ML estimates for materials that may not exist (not calculations)

formula & symmetry & system & theory & result \\
\hline
PrIrIn5(114) surface & P4/mmm & - & ML-r2SCAN & adsorption energy of NH3 by r2SCAN -0.99 eV \\
TbTh3 & Pm-3m & (110) surface & ML-RPBE & adsorption energy of N by RPBE -2.43 eV \\
Nb3NC & Cmcm & (130) surface & ML-r2SCAN & adsorption energy of H by r2SCAN -1.04 eV \\
PdAg4Ge7(01-11) surface & P-3m1 & - & an ML model of the study of adsorption in HSE06 (starting from r2SCAN's structures) & adsorption energy of Cl by HSE06 -0.71 eV \\
Mg2Ni9Ge8(11-20) surface & P-31m & - & ML-r2SCAN & adsorption energy of S by r2SCAN -1.69 eV \\
VRhAl5(100) surface & P4/mmm & - & ML-BEEF-vdW, on RPBE's structures & adsorption energy of O by BEEF-vdW -2.01 eV \\
SrHf15C8N8(001) surface & P1 & - & ML-RPBE & adsorption energy of C by RPBE 3.19 eV \\
GaLa3Tl4 & Im-3m & (211) surface & an ML model of the study of adsorption in HSE06 (starting from r2SCAN's structures) & adsorption energy of F by HSE06 -2.44 eV \\
Zr3TaC4 & R-3m & (10-11) surface & ML-RPBE & adsorption energy of OH by RPBE -1.85 eV \\
Gd2Hf2O7 & Fd-3m & (211) surface & an ML model of the study of adsorption in HSE06 (starting from r2SCAN+rVV10's structures) & adsorption energy of O by HSE06 0.23 eV \\
Y2Pd2Pt2P3(114) surface & I-4m2 & - & ML-RPBE & adsorption energy of CO by RPBE -0.99 eV \\
Dy37Os2O40(001) surface & P-1 & - & ML-r2SCAN & adsorption energy of NH3 by r2SCAN -1.21 eV \\
TaRhIrPt & Pmmm & (111) surface & an ML model of the study of adsorption in HSE06 (starting from r2SCAN's structures) & adsorption energy of H by HSE06 -0.88 eV \\
ordered InSb0.75As0.25(100) surface & P-43m & - & ML-RPBE & adsorption energy of O by RPBE 0.82 eV \\
Nd2Ge2O7 (neodymium pyrogermanate) & Fd-3m & (100) surface plane & ML-RPBE & adsorption energy of CO by RPBE -0.50 eV \\
Co3Rh4Ni2Fe6 & Fmm2 & (135) surface & ML-RPBE & adsorption energy of O by RPBE -0.24 eV \\
PbTa2O6 (lead metatantalate) & Pm & (001) surface plane & an ML model of the study of adsorption in HSE06+D4 (starting from r2SCAN's structures) & adsorption energy of F by HSE06+D4 1.31 eV \\
Pd4AgGaP(112) surface & P4/mmm & - & ML-r2SCAN & adsorption energy of NH3 by r2SCAN -0.89 eV \\
Al4Sb2Te2Se(001) surface & C2 & - & ML-RPBE & adsorption energy of H by RPBE 0.32 eV \\
Ho6SbO12(110) surface & Pnna & - & an ML model of the study of adsorption in HSE06+D4 (starting from r2SCAN's structures) & adsorption energy of H by HSE06+D4 -2.87 eV \\
Ca2MnNb2O8(22-1) surface & C2/c & - & an ML model of the study of adsorption in HSE06 (starting from r2SCAN's structures) & adsorption energy of OH by HSE06 0.13 eV \\
CaAg6O8(100) surface & Pm-3 & - & ML-RPBE & adsorption energy of O by RPBE 2.81 eV \\
AgAu6Sn(113) surface & Amm2 & - & ML-RPBE & adsorption energy of O by RPBE 1.80 eV \\
TmNb3PtS8(0001) surface & P63/mmc & - & an ML model of the study of adsorption in HSE06+D4 (starting from r2SCAN+rVV10's structures) & adsorption energy of S by HSE06+D4 -0.08 eV \\